Output of a DFT surrogate for possibly hypothetical materials:

formula	space group	method	remark	result
Y6HfTcMoPt3	Imma	ML-r2SCAN	-	estimated band gap 0.0 eV
MgBe8Zn6Cu	Cmm2	ML-r²SCAN, quasi-harmonic to first order	-	mean linear thermal expansion at 300 K by r2SCAN 16 10⁻⁶/K
silicon monoselenide	Cmc2₁	ML-r²SCAN+rVV10	-	mean lattice thermal conductivity with one isotope of each element at 300 K by the Boltzmann equation in r2SCAN 11 W/(m K)
Nb-Sn-O glass (cation ratio Nb:Sn = 88:12)	-	ML-r2SCAN	a learned potential made the glass	static dielectric constant 22